Surrogate-model predictions

- CoSi2 (110)/YPt2 (110): ML-estimated r2SCAN+rVV10 work of separation 3.4 J/m²
- Fe (110) deposited on AlPO4 (10−12) (berlinite type): ML-estimated r2SCAN+rVV10 (remark: this method failed a lab check: a work of adhesion's change between two substrates) work of separation 1.43 J/m²
- NiTe2 (0001)/LuVO4 (100): ML-estimated r2SCAN+rVV10 (remark: this method failed a lab check: work of separation) work of separation 0.36 J/m²
- I-4 Ti3Ge(110) on P63/mmc Ti(0001): ML-estimated r2SCAN+rVV10 work of separation 3.85 J/m²